Machine-learning estimates, not calculations

[ML-predicted r2SCAN+rVV10] tetragonal V5Si3 (101)/tetragonal FePt (001) interface: work of separation per unit area = 4.84 J/m2
[ML-predicted r2SCAN+rVV10] orthorhombic YGe3 (010)/cubic Ac (111) interface: work of separation per unit area = 2.39 J/m2
[ML-predicted r2SCAN+rVV10] P4/n SrBr2(100) on C2/c SrGeO3(11-1): work of separation per unit area = 1.04 J/m2
[ML-predicted r2SCAN+rVV10] orthorhombic Pd3S (111)/tetragonal NbP (103) interface: work of separation per unit area = 3.11 J/m2